## P63/mmc Cr2AlC(0001) on R3c Ag3AsS3(11-20)
ML-r2SCAN+rVV10 with HSE06 band edges results
remark: this method failed a lab check
electron barrier: 1.23 eV

## non-crystalline Y0.47Ga0.38Ca0.15O1.425
ML-r2SCAN+rVV10 results
remark: a learned potential made the glass
Young's modulus: 101 GPa

## BaIn2Se4 (space group P21/c)
ML-r2SCAN+rVV10 results
bulk modulus: 30.4 GPa

## ReAl4 (space group R-3c)
ML-r2SCAN results
formation energy: -0.21 eV/atom

## Ba2Ni3O8 (space group No. 186)
ML-r2SCAN+U results
shear modulus: 38.1 GPa

## Li4PbCu3F12 (space group Im-3), Pb and Li on each other's sites, charge: 0
ML-r2SCAN results
energy to exchange two nearby atoms: 1.53 eV

## KNi2CoO6 (space group No. 1)
ML-HSE06 results
electronic permittivity: 5.84

## BaNi2(PO4)2 (space group No. 148)
ML-PBEsol+U results
static dielectric constant: 9.6

## rhombohedral TiNb3O6(11-20) grown on cubic ZnS(100)
ML-r2SCAN+rVV10 results
remark: this method failed a lab check
work of separation: 0.85 J/m²

## amorphous Si88Al12 oxynitride with 50% N
ML-r2SCAN+rVV10 results
remark: a learned potential made the glass
Young's modulus: 168 GPa

## K2PbO3 (space group No. 63)
ML-r2SCAN results
hole mass: 4.1 m_e

## C9H15N3O6P (space group P-1)
ML-HSE06 results
estimated band gap: 3.97 eV

## CsKNi2P2(100) surface (space group No. 216)
ML-r2SCAN results
surface energy: 0.25 J/m2

## Ga4Sb2O9 (space group No. 194)
ML-HSE06 results
estimated band gap: 4.31 eV

## Cu2ZnSnSe2S2 (space group Pmn21), (010) surface, from the bulk band edges
ML-HSE06 results
ionization energy: 5.53 eV

## Rb2MnPaS4 (space group No. 10)
ML-HSE06 results
estimated band gap: 0.13 eV